Please note that all values here are machine-learned estimates of the indicated method's results, not actual calculations or measurements. Some random noise has been added.

With the surrogate HSE06 functional, the trapping energy (energy released when the neutral cluster binds one more neutral interstitial) for an interstitial manganese atom added to a single S2V defect in Ge works out to 2.77 eV.
The surrogate HSE06 number for the association energy (isolated defects minus complex) for neutral defects of H on O's site next to interstitial Al in α-Al2O3 (R-3c) is about 1.2 eV.
Surrogate HSE06 | the nearest-neighbour configuration of the oxygen adatom and one arsenic atom in place of a host Se atom in ML WSe2 | binding energy (neutral pair relative to its separate neutral parts, positive if bound) | 0.7 eV
The entry for S on N's site next to interstitial Fe in wurtzite GaN (P63mc) records the surrogate HSE06 E_bind (neutral pair from neutral constituents, energy released on pairing) as 0.83 eV.
If surrogate HSE06 is used for a nearest-neighbor Mo_i–H_O pair in monoclinic ZrO2, the resulting complex binding energy (neutral pair from neutral constituents, > 0 is attractive) is 2.5 eV.
With exchange and correlation described by surrogate HSE06, the sequential binding energy (energy with which the preformed neutral cluster holds one further neutral interstitial) for the defect in germanium made by adding one iron atom in an interstitial position to a vacant site bordered by one In in substitutional positions is 2.2 eV.
With surrogate HSE06, the binding energy (neutral pair from neutral constituents, positive if bound) for the N interstitial paired with Cd substituting for Ge in zinc-blende Si0.5Ge0.5 (ordered alloy phase) is 1.5 eV.
Modelling an interstitial S atom complexed with an interstitial Li atom in zinc-blende SiGe (F-43m, ordered alloy phase) with surrogate HSE06, one finds that the pair binding energy (neutral pair from neutral constituents, energy released on pairing) is 0.94 eV.
With surrogate r2SCAN, the best-site segregation energy (interface minus semiconductor interior) for the ScAl3/Si (110) heterointerface hosting zinc occupying one Si site (remark: an idealized interface) is -1.98 eV.
Result for a pair made of Al at an interstitial site and H at an interstitial site (Al_i–H_i) in α-Ge, surrogate HSE06 level, binding energy (positive if they attract) (between neutral defects): 1.58 eV.
The surrogate HSE06 prediction for the neutral-interstitial binding energy of an interstitial zinc atom attached to the vacancy-dopant cluster NV in diamond cubic Si (Fd-3m, No. 227) is 4.72 eV.
Next is niobium at an interstitial site added to the vacancy-dopant cluster Sb4V in α-germanium (remark: all defects neutral), where surrogate HSE06 puts the interstitial-to-cluster binding energy at 1.39 eV.
The surrogate HSE06 functional places the binding energy (positive if they attract) (between neutral defects) for a complex of an interstitial chlorine atom and lithium on the zirconium site (Cl<sub>i</sub>–Li<sub>Zr</sub>) in monoclinic zirconium(IV) oxide (No. 14) at 2.81 eV.
